At the ML model of the study of adsorption in HSE06 (starting from r²SCAN's structures) level, the (001) Pt3 Ru2 surface (space group I4/mmm) shows an energy of hydrogen adsorption with the Heyd–Scuseria–Ernzerhof (HSE06) functional of -0.50 eV.

According to ML-DFT-r2SCAN, the (10-11) Ni1 Rh3 surface (space group P63/mmc) has a DFT-r2SCAN CH3 adsorption energy of 0.24 eV.